README: all listed values are machine-learned estimates of what the stated method would give and should not be cited as calculations or measurements. Some random noise has been added.

In the ML-estimated r2SCAN+rVV10 description of the Au(001)/TaN-ended ε-Fe2N-type Ta2N(10-11) interface after the addition of 2.1 atoms of S per square nanometre (remark: this method has passed no lab check, and failed one on pairs that react), the interfacial work of separation is about 1.5 J/m².
Within the ML-estimated HSE06 approximation, the binding energy (separated minus paired, all defects neutral) for Hf0.5Zr0.5O2 in hafnia's polar orthorhombic form, with Hf and Zr in alternate (001) planes in which an empty O lattice site has captured the B_i defect takes the value 0.9 eV.
Estimated neutral complex binding energy for substitutional Br and Au on a host lattice site on neighbouring sites in Si (ML-estimated HSE06): 2.45 eV.
For As at a site normally held by Ge immediately neighbouring the W-on-Ge substitution in SiGe (F-43m), we find the ML-estimated HSE06 binding energy (separated minus paired, all defects neutral) to be 1.6 eV.
Note that the ML-estimated r2SCAN interface segregation energy (lowest-energy interface site minus semiconductor bulk site) for a single Be atom replacing Si at the interface of Si(001) with an overlayer of amorphous Zr0.9Y0.1O1.95 (remark: an idealized interface; a learned potential made the glass) is -0.7 eV.
Entry for a single Sc interstitial at the buried interface of MoIr3-covered SiGe(001) (remark: an idealized interface): ML-estimated r2SCAN dopant segregation energy (best interface site relative to the semiconductor interior, negative if the interface is preferred) = -3.1 eV.
Applied to S occupying one Si site at the Pt2Si/Si(110) interface (remark: an idealized interface), ML-estimated r2SCAN gives the segregation energy as about -2.01 eV.
The binding energy obtained with ML-estimated HSE06 for substitutional Bi on the Te site in the first coordination shell of S at an interstitial site in ZnTe (F-43m) (remark: all defects neutral) is 1.3 eV.
According to ML-estimated r2SCAN, the work of separation after relaxation for the Ru(0001)/BaSO4(100) (baryte structure) boundary decorated with an amount of O equivalent to 0.58 ML (remark: not checked against measurements) equals 0.3 J/m².
Evaluating the pair binding energy (neutral charge states, negative if unbound) for one Sc atom in place of a host Si atom and the Ni_i defect on neighbouring sites in Si with ML-estimated HSE06 gives 1.8 eV.
Method: ML-estimated r2SCAN; property: relaxed separation energy per unit area; structure: Cu(111) bonded to MgGa2O4(001) (spinel structure) with B at a dose of 5.8e14 cm^-2 in between (remark: not checked against measurements); value: 1.12 J/m².
For reference, the ML-estimated r2SCAN+rVV10 relaxed separation work for Ca(111)/Al-ended 211 MAX-type Ti2AlC(0001) with 6.2 atoms of P per square nanometre between film and substrate (remark: this method has passed no lab check, and failed one on pairs that react) is 1.5 J/m2.
Method: ML-estimated r2SCAN; property: separation energy per unit area (after relaxation, impurity kept on the side that minimizes the energy); structure: the Sr(111)-on-TaN-ended ε-Fe2N-type Ta2N(-12-11) interface carrying Mg at a coverage of 2.00 ML (remark: not checked against measurements); value: 1.11 J/m².
[ML-estimated HSE06] The binding energy (cost of moving the two defects far apart, all species neutral) for a defect pair in SiC (P63mc) with Bi occupying one C site next to Pt occupying one Si site is 4.1 eV.
Applied to the nearest-neighbour pair of substitutional O on the Si site and Mo at an interstitial site in silicon, ML-estimated HSE06 gives the pair binding strength (energy by which the neutral pair lies below its separate neutral constituents) as 2.25 eV.
Within the ML-estimated r2SCAN approximation, the segregation energy per atom (most stable interface position minus a position inside the semiconductor) for Be on a host lattice site placed at the C49-TiSi2-on-Ge(110) interface (remark: an idealized interface) takes the value -1.1 eV.
This section concerns a complex of the Cl_i defect and one Cr atom in an interstitial position at nearest-neighbour separation in bulk 2H-WSe2, whose neutral-state binding energy in ML-estimated HSE06 is 1.42 eV.
Property: interstitial-to-cluster binding energy; system: Pd at an interstitial site bound to a vacancy whose nearest neighbours include two Sn in silicon (remark: all defects neutral); ML-estimated HSE06 value: about 3.0 eV.
